Estimates, from a fitted model

ML-estimated volume per atom [Å³]
AgEuS2O8 = 12.9
CrC4IO5 = 18.5
CoSn5Tb = 23
La5O2Br9 = 28
EuNO4 = 12.5
NiH4Al6Cl2C2 = 13.4
CuIK2Se3 = 30
Ho3Mn4Sn4 = 21
Tb2Yb3Hg8 = 24
La6Si6H15S5N7 = 15.3
KCd2Br3 = 32
LuMg3 = 24
K2LiMn(ZrN)6 (Fm-3m) = 15.0
YTi2P4 = 17.1
Rh5P3 = 13.6
CsTlF4 = 19.1
Li4MnH4 = 9.5
Rb2GeAs2 = 33
Rb4PbO4 = 23
Ba3O6PtZn = 15.5
TbPPd = 18.3
GdNi3B2 = 11.6
Zr(PO4)F = 13.5
Li2CsBF6 = 14.2
MnTaH7Ge3NbO5 = 11.5
La5Bi3Cl = 31
Tl0.2Na1.8ZrS3 = 22
SrIn6S8 (R-3) = 24
Hf4Co2O = 15.8
HoP2H7CNO8 = 10.1
GaSe2Sb = 26
BMoF7 = 13.6